Estimated by a model fitted to DFT

aluminum (001)/germanium dioxide (100) (rutile type) interface / estimated r2SCAN+rVV10 (remark: this method failed a lab check: a work of adhesion's change between two substrates) / ideal work of separation: 1.86 J/m2
titanium monoxide (001) deposited on silver (100) / estimated r2SCAN+rVV10 / ideal work of separation: 1.7 J/m2
CaCd₂P₂ (10-11) deposited on KTbS₂ (10-14) / estimated r2SCAN+rVV10 / ideal work of separation: 0.7 J/m2
niobium gallium carbide (0001) deposited on YRh₂ (100) / estimated r2SCAN+rVV10 / ideal work of separation: 4.34 J/m2
I-43d Y2C3(110) on R-3m Bi2Se3(0001) / estimated r2SCAN+rVV10 (remark: this method failed a lab check: work of separation) / ideal work of separation: 2.08 J/m2
diyttrium carbide (0001) deposited on antimony (01-15) / estimated r2SCAN+rVV10 / ideal work of separation: 2.17 J/m2
Nb₃Al₂C (100) deposited on zirconium monosulfide (001) / estimated r2SCAN+rVV10 / ideal work of separation: 2.24 J/m2
copper (111)/β-NaFeO2-structured magnesium silicon nitride (100) interface / estimated r2SCAN+rVV10 (remark: this method failed its lab check) / ideal work of separation: 1.84 J/m2
Hf₅Te₄ (110) deposited on tetragonal yttrium disilicide (101) / estimated r2SCAN+rVV10 / ideal work of separation: 1.45 J/m2
P4/mmm CuAu(001) on Pmmn RuB2(110) / estimated r2SCAN+rVV10 / ideal work of separation: 3.54 J/m2
Pm-3m BaNbO3(110) on Pm-3m VTc(110) / estimated r2SCAN+rVV10 / ideal work of separation: 2.4 J/m2
Cmc21 MoP2(010) on P-1 HfZrO4(001) [baddeleyite (001)] / estimated r2SCAN+rVV10 (remark: this method failed a lab check: work of separation) / ideal work of separation: 0.9 J/m2
LaRh₂ (111) deposited on calcium scandate (100) / estimated r2SCAN+rVV10 (remark: this method failed a lab check: work of separation) / ideal work of separation: 1.45 J/m2
manganese arsenide (10-10) deposited on diiron boride (001) / estimated r2SCAN+rVV10 / ideal work of separation: 2.68 J/m2
molybdenum trioxide (100) deposited on Si₃Ge (112) [diamond structure (110)] / estimated r2SCAN+rVV10 / ideal work of separation: 1.65 J/m2
nickel(II) sulfide (02-21) deposited on rubidium hexachloroplatinate (110) / estimated r2SCAN+rVV10 (remark: this method failed a lab check: work of separation) / ideal work of separation: 0.34 J/m2
palladium ditelluride (0001) deposited on vanadium nitride (100) / estimated r2SCAN+rVV10 / ideal work of separation: 0.95 J/m2
Pnma ZrPtGe(100) on Cmcm ScGe2(010) / estimated r2SCAN+rVV10 / ideal work of separation: 4.01 J/m2
terbium monotelluride (100) deposited on RbSmO₂ (0001) / estimated r2SCAN+rVV10 (remark: this method failed a lab check: work of separation) / ideal work of separation: 0.22 J/m2
LaMg₃ (111) deposited on NbPd₃ (001) / estimated r2SCAN+rVV10 / ideal work of separation: 2.98 J/m2
tetrairon nitride (110) deposited on scandium digermanide (010) / estimated r2SCAN+rVV10 / ideal work of separation: 3.54 J/m2
vanadium (110) deposited on Li₂CeP₂ (0001) / estimated r2SCAN+rVV10 (remark: this method failed a lab check: work of separation) / ideal work of separation: 2.25 J/m2
vanadium monoboride (010) deposited on platinum manganese (101) / estimated r2SCAN+rVV10 / ideal work of separation: 4.52 J/m2
strontium titanate (110) deposited on bismuth ferrite (11-20) / estimated r2SCAN+rVV10 / ideal work of separation: 2.97 J/m2
tantalum nitride (10-10) [P-62m] deposited on SrTl (110) / estimated r2SCAN+rVV10 / ideal work of separation: 2.47 J/m2
YPd₃ (110) deposited on nickel subsulfide (10-11) / estimated r2SCAN+rVV10 / ideal work of separation: 2.23 J/m2
PdHg (110) deposited on AuSn (10-10) / estimated r2SCAN+rVV10 / ideal work of separation: 1.5 J/m2
iron diarsenide (010) deposited on NdRhO₃ (001) / estimated r2SCAN+rVV10 / ideal work of separation: 1.65 J/m2
Cmc21 Ca3Ti2O7(100) on I4/mmm Sr2TiO4(001) / estimated r2SCAN+rVV10 / ideal work of separation: 1.85 J/m2
niobium (110) deposited on scandium disilicate (010) / estimated r2SCAN+rVV10 (remark: this method failed a lab check: work of separation) / ideal work of separation: 1.48 J/m2
thorium monotelluride (110) deposited on technetium (10-11) / estimated r2SCAN+rVV10 / ideal work of separation: 3.19 J/m2
lanthanum bismuthide (100) deposited on Ca₄Sb₂O (001) / estimated r2SCAN+rVV10 (remark: this method failed a lab check: work of separation) / ideal work of separation: 1.09 J/m2